Estimates, from a fitted model

ML-estimated c-axis lattice constant [Å]:
PbMgCs<sub>2</sub> [P6<sub>3</sub>/mmc], 13.7
Na<sub>2</sub>NbTl<sub>2</sub>Se<sub>4</sub> [P4<sub>2</sub>/mcm], 10.8
SrBaO<sub>2</sub> [P3<sub>2</sub>21], 7.2
K<sub>3</sub>P<sub>2</sub>Au<sub>3</sub> [R-3m], 20.3
Zr5HgSb4 [P4/mmm], 10.2
ScIF4 [P-42c], 9.0
Ru<sub>6</sub>Sm<sub>14</sub>K<sub>3</sub>O<sub>36</sub> [R-3c], 13.7
Lu<sub>5.8</sub>Y<sub>0.2</sub>ReO<sub>12</sub> [R-3], 10.5
Ga<sub>3</sub>NiPr<sub>8</sub> [P6<sub>3</sub>mc], 8.1
Ga5Sb3 [I4/mcm], 10.3
Ce<sub>2</sub>Cu<sub>9</sub>P<sub>7</sub>Pd<sub>3</sub> [P-6], 4.68
GdCu<sub>6.76</sub>Mg<sub>5.24</sub> [I4/mmm], 9.5
GdNaBH<sub>6</sub> [P6<sub>3</sub>22], 6.8
YRbO<sub>2</sub> [R-3m], 20.5
CoAl<sub>8</sub>Pd<sub>4</sub> [I4/mmm], 9.6
Mo<sub>0.98</sub>Pd<sub>0.02</sub>Si<sub>2</sub> [I4/mmm], 9.0
Cs4Li2SiGe4O13 [P4nc], 9.0
Ge1 Nd2 Rh1 Si2 [P63/mmc], 7.5
CsSn<sub>0.53</sub>Ge<sub>0.47</sub>Br<sub>3</sub> [R3m], 12.7
FeInTb [P-62m], 4.65
CsZr2Nb3O12 [R-3c], 13.1
SrSiF<sub>6</sub> [R-3m], 7.9
Mg<sub>0.7</sub>Al<sub>0.15</sub>Li<sub>0.15</sub>P<sub>1.94</sub>As<sub>0.06</sub> [P6/mmm], 10.2
NiGa<sub>3</sub>ScGe [I4/mmm], 13.1
SiCl3 [P63/m], 9.6
Ga12P5 [R3], 12.8
Sr4SbPO [I4mm], 17.8
Mg<sub>7</sub>Si<sub>2</sub>Na<sub>0.2</sub>Li<sub>5.8</sub>O<sub>14</sub> [P6<sub>3</sub>], 7.2
MoPbGe [P4/nmm], 7.7
Cu<sub>0.45</sub>Li<sub>0.375</sub>K<sub>0.125</sub>AlTe<sub>2</sub> [I-42d], 12.1
MgPd<sub>2</sub>Ce<sub>2</sub> [P4/mbm], 4.07
AlBrH4Na2O4 [P4/nmm], 5.5